We used a machine-learned model to estimate what the named method would give for every value below; these are not calculations or measurements. Some random noise has been added.

At the ML-predicted r2SCAN level, the bulk-to-interface transfer energy (dopant energy at the best interface site minus that in the semiconductor) for an extra Ti atom between lattice sites at the interface of Si(111) with an overlayer of BaGe (remark: an idealized interface) is about -0.3 eV.
If ML-predicted r2SCAN is used for an extra Cu atom between lattice sites at the interface of Lu on Si(111) (remark: an idealized interface), the resulting interface segregation energy is -2.1 eV.
The short answer is that the ML-predicted r2SCAN best-site segregation energy (interface minus semiconductor interior) for a single Bi atom replacing Ge at the La3Sn7 (relaxed from COD 1563210)/Ge(001) interface (remark: an idealized interface) is -1.8 eV.
For an interstitial Co atom at the interface that Ge(001) forms with Ta (remark: an idealized interface), we find the ML-predicted r2SCAN interface segregation energy (lowest-energy interface site minus semiconductor bulk site) to be -2.2 eV.
For the interfacial segregation energy (energy at the preferred interface site, taking the semiconductor interior as zero) of As substituting for Si located at the SiGe(001)/Be boundary (remark: an idealized interface), ML-predicted r2SCAN yields about -0.7 eV.
Note that the ML-predicted r2SCAN solute segregation energy (energy with the dopant at its preferred interface site less that with it in the semiconductor) for an interstitial Ti atom at the TaNi2Ga/Si(110) interface (remark: an idealized interface) is about -1.5 eV.
If ML-predicted r2SCAN is used for Te occupying one Si site sitting between the NbH2 (relaxed from COD 9009022) film and the Si(110) surface (remark: an idealized interface), the resulting segregation energy is about -1.68 eV.
The bulk-to-interface transfer energy (dopant energy at the best interface site minus that in the semiconductor) obtained with ML-predicted r2SCAN for a substitutional Al atom at the YIn3 (relaxed from COD 1539399)/Si(001) interface (remark: an idealized interface) is -1.20 eV.
ML-predicted r2SCAN puts the segregation energy (energy change on moving the dopant from inside the semiconductor to its most stable interface site) for NiGa on Ge(001) with C on the Ge sublattice at the interface (remark: an idealized interface) at -0.12 eV.
Density functional theory with ML-predicted r2SCAN puts the dopant segregation energy (positive if the dopant prefers the semiconductor interior to every interface site) for the Cu_i defect sitting between the Gd3Si5 film and the Si(110) surface (remark: an idealized interface) at -1.8 eV.
For a system consisting of an interface between Gd5Si3 and Si(111) containing one Co atom in an interstitial position (remark: an idealized interface), the ML-predicted r2SCAN segregation energy (final minus initial energy as the dopant leaves the semiconductor interior for the best interface site) is -1.58 eV.
ML-predicted r2SCAN segregation energy (best interface site versus semiconductor bulk, negative values favour pile-up) for a single Nb interstitial at the SiGe(001) face beneath a layer of W (bcc) (remark: an idealized interface): about -2.66 eV.
